Output of a DFT surrogate:

formula	symmetry	system	theory	remark	result
Sc3Si5 on 4H-SiC(0001)	-	-	ML-r2SCAN with HSE06 band edges	this method failed a lab check	Ec − EF at the interface 1.22 eV
ML ZrS3 on an Al(110) electrode	-	-	ML-r2SCAN+rVV10	-	Wad (unrelaxed) 1.38 J/m2
F-43m TbNiSb(110) on C2/m As2Te3(100)	-	-	ML-r2SCAN+rVV10 with HSE06 band edges	4f levels left out	band offset VBM(TbNiSb) − VBM(As2Te3) 0.31 eV
Y6ZnSe4	Cmcm	-	ML-PBEsol + spin-orbit coupling	-	room-temperature resistivity 105 μΩ-cm
Zr2BeBN	R-3m	-	ML-r²SCAN	-	E_form -1.21 eV per atom
RbNa2BO3	Pmmn	Ba on Rb's site, in the growth that favours it most	ML-r2SCAN with HSE06 band edges	further charges may be stable	defect formation energy E^f for a mid-gap Fermi level -0.09 eV
glassy Al0.59La0.21Si0.2O1.6	-	-	ML-r2SCAN+rVV10	a learned potential made the glass	E_form -3.31 eV per atom
melt-quenched amorphous In0.46W0.27Ni0.15Mg0.12	-	-	ML-r²SCAN	a learned potential made the glass	E_form 0.28 eV per atom
amorphous Zn68In17Ga15 oxide	-	-	ML-r2SCAN+rVV10	a learned potential made the glass	E_form -1.66 eV per atom
ML SnO on a Td-MoTe2 electrode	-	-	ML-r2SCAN+rVV10	-	Wad (unrelaxed) 0.20 J/m2
Nb3Pt(111) (Pm-3n) deposited on MgAl2O4(100) (Fd-3m)	-	-	ML-r2SCAN+rVV10 with HSE06 band edges	this method failed a lab check	Ec − EF at the interface 2.65 eV
Sc3Y on amorphous SiO2	-	-	ML-r²SCAN	a learned potential made the glass	W_sep (unrelaxed) 3.95 J/m2
tin	Fd-3m	Bi in dilute solid solution	ML-r²SCAN	-	solution energy relative to the elemental solute 0.41 eV
Mn2ScTaO6	P3112	-	ML-r2SCAN+U	-	predicted bandgap 3.16 eV
Ba2NF(10-14) (R-3m)/SrS2(112) (I4/mcm) interface	-	-	ML-r2SCAN+rVV10 with HSE06 band edges	-	band offset VBM(Ba2NF) − VBM(SrS2) 0.19 eV
OsB2 on c-BN(110)	-	-	ML-r²SCAN	-	interface energy 4.17 J/m2
Al3GaO6 (aluminum gallium oxide)	Ia-3	interstitial chlorine (Cl(i))	an ML model of the study of a defect (r2SCAN, against HSE06's band edges)	further charges may be stable	defect formation enthalpy at mid-gap EF under the growth conditions most favourable to the defect 8.41 eV
Sb(0001) on BaO(110) (rock salt structure)	-	-	ML-r2SCAN+rVV10	this method failed a lab check	interface separation energy 0.78 J/m2
AgMg(110) on a LaGaO3(120) substrate	-	-	ML-r2SCAN+rVV10	this method failed a lab check	interface separation energy 1.34 J/m2
glassy Sc0.16Ge0.06Sb0.14Se0.64	-	-	ML-HSE	a learned potential made the glass	predicted E_gap (excl. tail states) 2.20 eV
Ba2InAsTe5	P2_1	-	ML-r2SCAN and r2SCAN+rVV10	-	low-frequency dielectric constant 18.6
Ce2Ge2O7	C2/m	migration of the cerium vacancy, ion charge: 3, path: the easiest	ML-r2SCAN on a learned potential's paths	-	activation barrier for hopping 1.99 eV
Na2Y2Hg3	I-4m2	-	ML-r²SCAN	-	shear modulus μ 13.8 GPa
ML BiOCl on a Sn(101) electrode	-	-	ML-r2SCAN+rVV10	-	Wad (unrelaxed) 0.25 J/m2
Rb6Be8O11 (rubidium beryllium oxide)	P-1	-	ML-HSE	-	electronic part of the relative permittivity (εel) 2.54
Cs2Ba2(CO3)3	I213	-	ML-HSE	-	electronic part of the relative permittivity (εel) 2.56
NbPd2Au	Pm	(010) surface	ML-r²SCAN	-	surface energy 1.75 J/m2
CaCdHfS4 (calcium cadmium hafnium sulfide)	P4_122	-	ML-r²SCAN	-	high-frequency dielectric constant ε∞ (r2SCAN) 5.89
glassy Na0.42Si0.37Ca0.21O1.16	-	-	ML-r2SCAN+rVV10	a learned potential made the glass	density (d) 2.66 g/cm3
glassy Hf0.61Si0.28Ta0.11O2.06	-	-	ML-r2SCAN+rVV10	a learned potential made the glass	density (d) 7.12 g/cm3
Nb4CP2	P-62m	neutral carbon vacancy defect (Vac(C)), C-rich conditions	ML-r²SCAN	-	formation enthalpy 1.56 eV
TeO2(100) (P4_12_12)/ZnSiO3(110) (C2/c) interface	-	-	ML-r2SCAN+rVV10 with HSE06 band edges	-	band offset VBM(TeO2) − VBM(ZnSiO3) 1.39 eV